According to ML-r²SCAN+rVV10, Ge30As27Sb14Se29 glass (remark: a learned potential made the glass) has a formation energy per atom of -0.01 eV per atom.
According to ML-r²SCAN+rVV10, Si0.75Te0.25ON0.667 glass (remark: a learned potential made the glass) has a formation energy per atom of -1.78 eV per atom.
According to ML-r²SCAN+rVV10, Al20Se50Te30 glass (remark: a learned potential made the glass) has a formation energy per atom of -0.34 eV per atom.
According to ML-r²SCAN, amorphous Zr55Co18Ni12Ta15 (remark: a learned potential made the glass) has a formation energy per atom of -0.05 eV per atom.
At the ML-r²SCAN+rVV10 level, Ge45Si14Se22La19 glass (remark: a learned potential made the glass) shows a formation energy per atom of -0.54 eV per atom.
At the ML-r²SCAN+rVV10 level, amorphous Hf70La18Ta12 oxide (remark: a learned potential made the glass) shows a formation energy per atom of -3.68 eV per atom.
According to ML-r²SCAN+rVV10, As44Ga16Se40 glass (remark: a learned potential made the glass) has a formation energy per atom of -0.19 eV per atom.
According to ML-r²SCAN+rVV10, 76.5TiO2–9.3La2O3–9.3Al2O3–4.9Nb2O5 glass (mol%) (remark: a learned potential made the glass) has a formation energy per atom of -3.36 eV per atom.